Estimated by a model fitted to DFT

ML-r²SCAN+rVV10 predicts that a hexagonal FeSn (20$\bar{2}$1)/body-centered cubic Li (110) stack has a work of separation of 1.71 J/m².